Machine-learning estimates for real and hypothetical materials (not calculations).

| compound | space group | system | method | remark | result |
|---|---|---|---|---|---|
| amorphous Ta81Hf19 oxide | - | - | ML-r2SCAN+rVV10 | a learned potential made the glass | formation energy -3.15 eV/atom |
| Ta(NH3)3F5 | #14 | - | ML-r2SCAN+rVV10 | - | hole mass 9.7 m_e |
| CaZn2O3 | Cmc21 | - | ML-r2SCAN | - | energy of formation -2.14 eV/atom |
| SrMg2Cu | #63 | - | ML-r2SCAN | - | phonon-limited resistivity at 300 K 16.3 μΩ cm |
| Ba12Sr8Sn5S15 | #155 | carriers: holes | ML-HSE06 with spin-orbit coupling where it matters, averaged at 300 K, over all directions | - | mean hole mass in HSE06 0.84 mₑ |
| SrAl2Si9Ge5O32 | #121 | (1 0 1) surface | ML-r2SCAN+rVV10 | - | surface energy 1.51 J/m2 |
| I4/mmm KrF2(101) on P63/m Ba4Ta2O9(10-12) | - | - | ML-r2SCAN+rVV10 with HSE06 band edges | - | valence offset (film less substrate) -2.08 eV |
| aluminum silicon tellurium yttrium oxide glass (Si/(Al+Si+Te+Y) = 0.24, Te/(Al+Si+Te+Y) = 0.2, Y/(Al+Si+Te+Y) = 0.05) | - | - | ML-r2SCAN+rVV10 | a learned potential made the glass | formation energy -2.72 eV/atom |
| Mg4Ge2O7(NH2)(OH) | #8 | - | ML-r2SCAN+rVV10 | - | bulk modulus 64 GPa |
| tetragonal Bi2O2Se (101)/cubic InP (110) stack | - | - | ML-r2SCAN+rVV10 | this method failed a lab check | work of separation 0.55 J/m² |
| LiY2Al5NiAg4 | #225 | - | ML-r2SCAN | - | bulk modulus 93 GPa |
| CdMnSnO4 | #74 | T = 300 K | ML-r2SCAN+U | - | isotopically pure lattice thermal conductivity 9.9 W/(m K) |
| orthorhombic Cu2CdGeS4 (010) contacted by cubic CoSi2 (111) | - | - | ML-r2SCAN+rVV10 with HSE06 band edges | this method failed a lab check | electron barrier 0.59 eV |
| Mo2InC | #194 | (0001) surface | ML-r2SCAN+rVV10 | - | surface energy 2.00 J/m2 |
| (Fr3O)2ZnZr2(SO4)6·2H2O | #1 | Zn–Zr exchange defect, charge: 0 | ML-r2SCAN+rVV10 | - | energy to exchange two nearby atoms 1.01 eV |
| Mo3Ba on HfO2 | - | - | ML-r2SCAN | a learned potential made the glass | unrelaxed work of separation 2.20 J/m² |
| AlBiPbSe3S | C2/c | - | ML-r2SCAN | - | shear modulus 13.4 GPa |
| Rb3AgO | #51 | - | ML-r2SCAN | - | electronic permittivity by r2SCAN 4.50 |
| Mg2SnSiP4 | #82 | Sn-site Sb | ML-HSE06 | further charges may be stable | transition level above valence band (+1/0) 1.78 eV |
| C17H15BF2Ag2O2 | P-1 | - | ML-r2SCAN+rVV10 | - | mean electron mass 4.0 m_e |
| Rb2CuI2Cl2 | #64 | - | ML-r2SCAN+rVV10 | - | mean electron mass 3.6 m_e |
| C6H4S6O8Pb3 | C2/c | - | ML-r2SCAN+rVV10 | - | mean electron mass 2.46 m_e |
| AlAs1−xSbx (x = 0.3125)/GaAs1−xSbx (x = 0.5) interface, strained to In0.5625Al0.4375As (001) | - | - | ML-HSE06+SOC | this method failed a lab check | hole barrier from the first layer into the second -0.53 eV |
| crystalline HfTi on HfO2 | - | - | ML-r2SCAN | a learned potential made the glass | unrelaxed work of separation 4.27 J/m² |